Predictions of a model fitted to DFT for real and hypothetical materials (not simulated directly)

[ML-r2SCAN+rVV10] Pt(111)–spinel-structured MgGa2O4(001) interface (remark: this method failed a lab check): work of separation W_sep = 1.0 J m⁻²